Estimates, from a fitted model

ML-estimated lattice constant a [Å]:
cubic ZrGeAu2 (Fm-3m, #225), 6.5
tetragonal SrRu0.61Mn0.39O3 (I4/mcm, #140), 5.45
rhombohedral Nd2C2O7 (R-3m, #166), 6.26
rhombohedral Si2PbSe4 (R-3m, #166), 7.8
Ba5Y8Mn4O21 (I4/m), 9.7
cubic Mn3PdNi (Pm-3m, #221), 3.60
cubic HoAlNi2 (Fm-3m, #225), 6.11
hexagonal Nd5Sn3S (P6_3/mcm, #193), 9.2
tetragonal BaCr2Ge2 (I4/mmm, #139), 4.34
hexagonal Ti0.8Ta0.2 (P6/mmm, #191), 5.11
tetragonal Ba(AlZn)2 (I4/mmm, #139), 4.35
tetragonal Sr2CoCl0.9F0.1O3 (P4/nmm, #129), 3.91
CeCdCo4 (F-43m), 6.7
hexagonal CoNiGe (P6_3/mmc, #194), 3.76
rhombohedral Li2Al6Si4Au (R-3m, #166), 4.86
tetragonal YV4Al8 (I4/mmm, #139), 7.2